Estimates from a network trained on simulations for real and hypothetical materials (not first-principles results)

Au2Pd3H [#44] by ML-r2SCAN => elastic stiffness constant C44 50.8 GPa
Cu3AlCo2 [#123] by ML-r2SCAN => elastic stiffness constant C44 123.1 GPa
V3Al6Nb21Mg2 [#107] by ML-r2SCAN => elastic stiffness constant C44 50.0 GPa
Bi2Ga4O9 [Pbam] by ML-r2SCAN => elastic stiffness constant C44 61.6 GPa
Co3V6Al2Sc3Y3 [#166] by ML-r2SCAN => elastic stiffness constant C44 41.3 GPa
Ga8Rh3Hf3 [#71] by ML-r2SCAN => elastic stiffness constant C44 68.9 GPa
Ga6HfSe17 [#148] by ML-r2SCAN+rVV10 => elastic stiffness constant C44 19.2 GPa
Ga2NiNb [#62] by ML-r2SCAN => elastic stiffness constant C44 95.2 GPa
TiTa2Ir9 [P4/mmm] by ML-r2SCAN => elastic stiffness constant C44 242.7 GPa
VBeOF4 [#43] by ML-r2SCAN+U and HSE06 => elastic stiffness constant C44 27.6 GPa
BeAg2O4 [#37] by ML-r2SCAN+rVV10 and HSE06 => elastic stiffness constant C44 30.9 GPa
Sr2CaZn6O12 [Amm2] by ML-r2SCAN+U => elastic stiffness constant C44 38.0 GPa
Sn2CrV3C2 [#156] by ML-r2SCAN => elastic stiffness constant C44 89.5 GPa
As4SiTe4S4 [P-1] by ML-r2SCAN and PBEsol+U => elastic stiffness constant C44 9.3 GPa
SrMg4Au3 [P4/mmm] by ML-r2SCAN => elastic stiffness constant C44 24.0 GPa
Rh2RuCo [#166] by ML-r2SCAN => elastic stiffness constant C44 124.9 GPa
GdTeCl [P4/nmm] by ML-r2SCAN+rVV10 => elastic stiffness constant C44 31.5 GPa
Sr8Ba2Si5O20 [#2] by ML-r2SCAN => elastic stiffness constant C44 48.6 GPa
La2YbGaSi2Ru [P1] by ML-r2SCAN => elastic stiffness constant C44 41.9 GPa
Cu4PtMn [#12] by ML-r2SCAN => elastic stiffness constant C44 87.0 GPa
Pd3SiSe4 [P-43m] by ML-r2SCAN => elastic stiffness constant C44 10.7 GPa
IrAlVO6 [#163] by ML-r2SCAN+U => elastic stiffness constant C44 140.1 GPa
NdCs3O3 [#12] by ML-r2SCAN+rVV10 => elastic stiffness constant C44 9.8 GPa
Sr2Ca13 [#2] by ML-r2SCAN => elastic stiffness constant C44 11.3 GPa
Rh5Ni2GaNb4Ta2 [#124] by ML-r2SCAN => elastic stiffness constant C44 96.5 GPa
Ti10Zr5Ra3O33 [#82] by ML-r2SCAN => elastic stiffness constant C44 47.9 GPa
B2H3AgN6O2 [#14] by ML-r2SCAN+rVV10 => elastic stiffness constant C44 12.6 GPa
La8PdSn2 [C2/m] by ML-r2SCAN => elastic stiffness constant C44 20.2 GPa
As3PN [#63] by ML-r2SCAN => elastic stiffness constant C44 15.4 GPa
HfMgGa2 [P4/mmm] by ML-r2SCAN => elastic stiffness constant C44 67.6 GPa
SrLu2O4 [#139] by ML-r2SCAN => elastic stiffness constant C44 53.6 GPa
RhNiCaGe2 [#119] by ML-r2SCAN => elastic stiffness constant C44 57.6 GPa